Machine-learning estimates, not calculations

Compound; Functional; Remark; Interface separation energy [J m⁻²]
TaMoN (001) on top of K₂SnCl₆ (100); estimated r²SCAN+rVV10; this method failed a lab check: work of separation; 0.43
F-43m CdSe(100) on Pm-3m Mg3NF3(100); estimated r²SCAN+rVV10; -; 0.77